Approximate values from a learned model.

ML-r2SCAN+rVV10 with HSE06 band edges run on AgScO2 (01-12) deposited on P (010) finished: band offset VBM(AgScO2) − VBM(P) = -1.57 eV
ML-r2SCAN+rVV10 run on SiS2 (100) grown on Ca3VN3 (001) (remark: this method failed a lab check) finished: ideal work of separation = 0.52 J/m²